Machine-learning estimates, not calculations

1. cubic PdCu3(110)/tetragonal CoGa3(100) interface: ML-estimated r²SCAN+rVV10 W_sep 3.33 J m⁻²
2. fcc Rh(100)/marcasite-type CuSe2(101) interface: ML-estimated r²SCAN+rVV10 W_sep 3.34 J m⁻²
3. tetragonal Zr2Ni(101)/hexagonal WSe2(0001) interface: ML-estimated r²SCAN+rVV10 (remark: this method failed a lab check: work of separation) W_sep 1.14 J m⁻²
4. P63/mmc Pt2Si3(0001) on Fm-3m Pd(100): ML-estimated r²SCAN+rVV10 W_sep 4.29 J m⁻²
5. cubic ZrO2(111)/cubic Rb2PtCl6(111) interface: ML-estimated r²SCAN+rVV10 W_sep 0.34 J m⁻²
6. SiC(110) [F-43m]/rhombohedral CaCN2(01-12) interface: ML-estimated r²SCAN+rVV10 W_sep 1.05 J m⁻²
7. I4/mcm Ta2Ni(110) on I-42d AgAlS2(110): ML-estimated r²SCAN+rVV10 (remark: this method failed a lab check: work of separation) W_sep 2.89 J m⁻²
8. I4/mmm ZrH2(112) on P63/mmc Zr(10-10): ML-estimated r²SCAN+rVV10 W_sep 3.48 J m⁻²
9. Bi(0001)–MgCO3(10−14) interface: ML-estimated r²SCAN+rVV10 (remark: this method failed a lab check: a work of adhesion's change between two substrates) W_sep 0.26 J m⁻²
10. I4/mcm Ta2Ni(110) on Pnnm PtO2(100): ML-estimated r²SCAN+rVV10 (remark: this method failed a lab check: work of separation) W_sep 6.25 J m⁻²
11. Im-3m Nb(110) on I-42d CuGaSe2(101): ML-estimated r²SCAN+rVV10 (remark: this method failed a lab check: work of separation) W_sep 2.45 J m⁻²
12. Fm-3m TiN(100) on Pm-3n V3Si(100): ML-estimated r²SCAN+rVV10 W_sep 2.67 J m⁻²